{"compound": "TiSi₂(010) (Cmcm) on top of hexagonal Y₅Ge₃(101̄0)", "method": "ML-r2SCAN+rVV10", "contact potential [eV]": 2.1}
{"compound": "β-Mn-type Mo₃Al₂C(100) on top of rock-salt TbAs(100)", "method": "ML-r2SCAN+rVV10", "contact potential [eV]": 0.3}
{"compound": "α-W(110) on top of hexagonal Ho(101̄0)", "method": "ML-r2SCAN+rVV10", "contact potential [eV]": 1.5}
{"compound": "P4/nmm ZrS(001) on P63/mmc Ti2GaN(0001)", "method": "ML-r2SCAN+rVV10", "contact potential [eV]": -1.5}
{"compound": "I41/amd Sn(110) on Im-3m Ta(100)", "method": "ML-r2SCAN+rVV10", "contact potential [eV]": 0.6}
{"compound": "Fd-3m YIr2(100) on Pm-3m TmIn3(100), fit 2", "method": "ML-r2SCAN+rVV10", "contact potential [eV]": 0.6}
{"compound": "I4/mcm FeSn2(110) on Pmmn Cu3Sn(100)", "method": "ML-r2SCAN+rVV10", "contact potential [eV]": -0.3}
{"compound": "Fm-3m TbTe(100) on C2/m TaAs2(10-1)", "method": "ML-r2SCAN+rVV10", "contact potential [eV]": -1.9}
{"compound": "cubic LaMg(110) on top of hexagonal NbAu₂(112̄0)", "method": "ML-r2SCAN+rVV10", "contact potential [eV]": -1.8}
{"compound": "orthorhombic VB(010) on top of cubic ZrRu(110), fit 2", "method": "ML-r2SCAN+rVV10", "contact potential [eV]": -0.2}
{"compound": "α-MoGe₂(001) on top of NaCl-type HoS(100)", "method": "ML-r2SCAN+rVV10", "contact potential [eV]": 2.1}
{"compound": "Pm-3m NiAl(110) on Pm-3m ThTe(110), fit 3", "method": "ML-r2SCAN+rVV10", "contact potential [eV]": 2.3}
{"compound": "tetragonal Mo₂B(101) on top of body-centered tetragonal In(101)", "method": "ML-r2SCAN+rVV10", "contact potential [eV]": 0.1}
{"compound": "fcc Pt(111) on top of trigonal Sb₂Te(0001), fit 2", "method": "ML-r2SCAN+rVV10", "contact potential [eV]": 1.5}
{"compound": "cubic Co₂MnGa(110) on top of tetragonal NbP(101), fit 4", "method": "ML-r2SCAN+rVV10", "contact potential [eV]": 0.1}
{"compound": "hexagonal Pt₂Ge(101̄0) on top of CaCu5-type ThIr₅(101̄0)", "method": "ML-r2SCAN+rVV10", "contact potential [eV]": 0.1}